Estimates for ideal, clean interfaces

We ran ML-predicted r2SCAN+rVV10 on fcc Cu (100)/chalcopyrite CuBS2 (110) (remark: this method failed a lab check: work of separation) and found that its work of separation W_sep is 1.18 J m⁻².

When TiSi2 (001) (Fddd)/orthorhombic LaRh (010) is calculated with ML-predicted r2SCAN+rVV10, the work of separation W_sep is 2.29 J m⁻².

We ran ML-predicted r2SCAN+rVV10 on α-Pt2Si (112)/L21 Co2FeAl (110) and found that its work of separation W_sep is 4.33 J m⁻².

We ran ML-predicted r2SCAN+rVV10 on rutile IrO2 (100)/tetragonal BaTiO3 (110) (remark: this method failed a lab check: work of separation) and found that its work of separation W_sep is 2.18 J m⁻².

We ran ML-predicted r2SCAN+rVV10 on TiO2 (101) (I41/amd)/layered LiNbO2 (0001) and found that its work of separation W_sep is 1.14 J m⁻².

When Cmcm Nb2B3(010) on Cmcm NbB(010) is calculated with ML-predicted r2SCAN+rVV10, the work of separation W_sep is 7.11 J m⁻².

We ran ML-predicted r2SCAN+rVV10 on hexagonal Ti (0001)/rhombohedral Ni3Se2 (10-11) and found that its work of separation W_sep is 3.41 J m⁻².

We ran ML-predicted r2SCAN+rVV10 on P63/mmc Cr2AlC(0001) on Pm-3m ScPd3(111) and found that its work of separation W_sep is 4.56 J m⁻².

We ran ML-predicted r2SCAN+rVV10 on I41/amd Sn(101) on Cmcm SnSe(111) (remark: this method failed a lab check: work of separation) and found that its work of separation W_sep is 0.59 J m⁻².

We ran ML-predicted r2SCAN+rVV10 on Pb (111) bonded to ZrSi (111) (remark: this method has passed no lab check, and failed one on pairs that react) and found that its work of separation W_sep is 1.41 J m⁻².

We ran ML-predicted r2SCAN+rVV10 on bcc V (110)/hexagonal InN (11-20) (remark: this method failed a lab check: work of separation) and found that its work of separation W_sep is 4.26 J m⁻².

We ran ML-predicted r2SCAN+rVV10 on tetragonal Hf2Si (211)/cubic TiRu (110) and found that its work of separation W_sep is 4.44 J m⁻².

When Ba (110) bonded to BeO (11−20) is calculated with ML-predicted r2SCAN+rVV10 (remark: this method failed a lab check: a work of adhesion's change between two substrates), the work of separation W_sep is 0.53 J m⁻².

We ran ML-predicted r2SCAN+rVV10 on 1:2 ordered perovskite Ba3MgNb2O9 (0001)/orthorhombic Ag2SO4 (001) and found that its work of separation W_sep is 1.05 J m⁻².

We ran ML-predicted r2SCAN+rVV10 on hexagonal ZnO (0001)B/cubic RbCl (100) and found that its work of separation W_sep is 0.82 J m⁻².

We ran ML-predicted r2SCAN+rVV10 on rhombohedral Sr2NI (0001)/orthorhombic Gd3GaO6 (110) and found that its work of separation W_sep is 0.28 J m⁻².

We ran ML-predicted r2SCAN+rVV10 on Pm-3m Ti3InN(110) on Pm-3m CsAu(110) (remark: this method failed a lab check: work of separation) and found that its work of separation W_sep is 1.59 J m⁻².

When cubic SnF3 (100)/trigonal BaZnO2 (01-12) is calculated with ML-predicted r2SCAN+rVV10, the work of separation W_sep is 1.34 J m⁻².

When monoclinic TaTe2 (20-1)/orthorhombic MoO3 (100) is calculated with ML-predicted r2SCAN+rVV10 (remark: this method failed a lab check: work of separation), the work of separation W_sep is 0.25 J m⁻².

When rhombohedral Bi3Se4 (0001)/B2 YAg (100) is calculated with ML-predicted r2SCAN+rVV10, the work of separation W_sep is 3.77 J m⁻².

We ran ML-predicted r2SCAN+rVV10 on trigonal BeF2 (10-11)/tetragonal Na2HgO2 (110) and found that its work of separation W_sep is 1.31 J m⁻².

When bcc Mo (110)/hexagonal LiPd (10-11) is calculated with ML-predicted r2SCAN+rVV10, the work of separation W_sep is 3.16 J m⁻².

We ran ML-predicted r2SCAN+rVV10 on cubic K2O (110)/zinc-blende ZnTe (110) and found that its work of separation W_sep is 1.09 J m⁻².

We ran ML-predicted r2SCAN+rVV10 on rhombohedral Bi (0001)/tetragonal MgH2 (101) (remark: this method failed a lab check: work of separation) and found that its work of separation W_sep is 0.26 J m⁻².

We ran ML-predicted r2SCAN+rVV10 on Ti (0001) bonded to LaPO4 (001) (remark: this method failed a lab check: a work of adhesion's change between two substrates) and found that its work of separation W_sep is 1.51 J m⁻².

We ran ML-predicted r2SCAN+rVV10 on Fd-3m ZnGa2O4(111) on Pnma SrZnO2(001) and found that its work of separation W_sep is 2.03 J m⁻².

We ran ML-predicted r2SCAN+rVV10 on fcc Cu (110)/hexagonal MoC (11-20) and found that its work of separation W_sep is 3.31 J m⁻².

When α2-Ti3Al (10-10)/anti-ThCr2Si2-type Gd2BiO2 (101) is calculated with ML-predicted r2SCAN+rVV10, the work of separation W_sep is 2.65 J m⁻².

We ran ML-predicted r2SCAN+rVV10 on cubic ScAs (100)/rosiaite-type PbSb2O6 (10-12) (remark: this method failed a lab check: work of separation) and found that its work of separation W_sep is 1.47 J m⁻².

When orthorhombic KO (110)/orthorhombic BaCu2Se2 (001) is calculated with ML-predicted r2SCAN+rVV10, the work of separation W_sep is 0.88 J m⁻².

When cubic YPd3 (111)/tetragonal Pt3Ge (101) is calculated with ML-predicted r2SCAN+rVV10, the work of separation W_sep is 3.48 J m⁻².

When P-62m TaN(11-20) on Fm-3m CoSi2(110) is calculated with ML-predicted r2SCAN+rVV10, the work of separation W_sep is 2.34 J m⁻².